Rough figures, taken from calculations and perturbed at random.

For migration of the Co_Rh–V_Rh pair in fcc rhodium, approximate r²SCAN gives the activation energy of diffusion as 3.78 eV.
Going by approximate r²SCAN, the activation energy of diffusion for Mo migration by the vacancy mechanism in Ti (P63/mmc, hcp, on Ti's site, paired with a vacancy of Ti) should be 2.41 eV.
Note that the approximate r²SCAN activation energy of diffusion for migration of the Nb_Cu–V_Cu pair in fcc copper is about 1.39 eV.
Entry for migration of the Nb_W–V_W pair in bcc tungsten: approximate r²SCAN activation energy of diffusion = 5.11 eV.
The activation energy of diffusion obtained with approximate r²SCAN for migration of the Mg_Ti–V_Ti pair in hcp titanium is 2.8 eV.
This section concerns migration of the Mg_Ni–V_Ni pair in fcc nickel, whose activation energy of diffusion in approximate r²SCAN is about 2.49 eV.
In the case of migration of the Co_Ti–V_Ti pair in hcp titanium (remark: The search reached its limit of time before it had tried every likely hop, so a lower path is likelier than usual), the activation energy of diffusion from approximate r²SCAN is about 3.30 eV.
